Estimates, from a fitted model

# ML-estimated energy of formation [eV/at.]; ML-estimated compression modulus [GPa]; ML-estimated thermal conductivity [W/(m K)]; ML-estimated average atomic volume [Å³]; ML-estimated melting point [K]
BaTa4O11, -3.2 170 2.48 13.16 1900
VPd, -0.20 190 36.2 14.08 1800
ScSi3 (Pm-3m), -0.35 100 34.9 15.71 1300
Rb6TlSe3Cl19, -1.3 16 0.56 28.6 790
Nb5B6, -0.8 270 89 10.82 3200
PtBr2, -0.32 19 3.78 27.1 680
CoGa2, -0.26 130 34.8 14.31 1100
Dy7LiTe3O8, -3.2 100 2.15 17.99 2000